ML-r²SCAN+rVV10 predicts that Pm-3m AuZn(110) on F-43m ZnS(110) has an interface dipole of -0.02 eV.
ML-r²SCAN predicts that Hf2TaMoC4 (P6_3/mmc) has a predicted band gap with spin-orbit coupling of 0.00 eV.